Estimates from a network trained on simulations:

ScTiMn2Fe2Si2 (space group P3m1), (0001) surface by ML-DFT (r2SCAN) => work function 3.02 eV
Sr3Ir electrode on amorphous zirconia by ML-DFT (r2SCAN) (remark: a learned potential made the glass; this method failed a lab check) => effective work function 3.54 eV
hexagonal lead iodide (0001) [4H polytype]/rhombohedral RbNdO2 (0001) by ML-r²SCAN+rVV10 (remark: this method failed a lab check) => work of separation 0.20 J/m²
OCr4C4 (space group I4/m), neutral C-site vacancy, carbon-rich environment by ML-DFT (r2SCAN) => formation energy 0.54 eV
Al2Ga2TeSeO2 (space group P-1) by ML-r²SCAN+rVV10 => hole mass 0.51 m_e
rhombohedral antimony (0001)/t-ZrO2 (001) contact by ML-r²SCAN+rVV10 with HSE06 band edges (remark: this method failed a lab check) => electron barrier 1.36 eV
GaWN3 (space group Cc) by ML-r²SCAN and r²SCAN+rVV10 => static dielectric constant 10.3
Mg3Be2CdTe6 (space group Cmc2_1), single Cd ↔ Be site swap, charge: 0 by ML-DFT (r2SCAN) => energy to exchange two nearby atoms -0.05 eV